# Neural-network predictions for possibly hypothetical materials (not first-principles results)

Calculations on Lu5Si3 on GaN(000-1) with ML-r²SCAN with HSE06 band edges (remark: this method failed a lab check) yield a Schottky barrier to the conduction band of 0.39 eV.